Neural-network predictions for materials that may not exist:

Compound  Symmetry  System  Theory  Result
NaGaSe2  No. 140  T/K = 300  ML-r2SCAN+rVV10  lattice thermal conductivity κl in the absence of isotopic disorder 1.68 W/m·K
Sr2MnO4  No. 142  T/K = 300  ML-r2SCAN+U  lattice thermal conductivity κl in the absence of isotopic disorder 6.1 W/m·K
Ba3GeSe5  No. 140  T/K = 300  ML-r2SCAN+rVV10  lattice thermal conductivity κl in the absence of isotopic disorder 0.59 W/m·K
Cs4Na2BiSb  No. 187  temperature: 300  ML-r²SCAN  isotropic average of the lattice thermal conductivity tensor at 300 K without isotopic disorder (phonon Boltzmann equation, r2SCAN meta-GGA) 0.46 W/m·K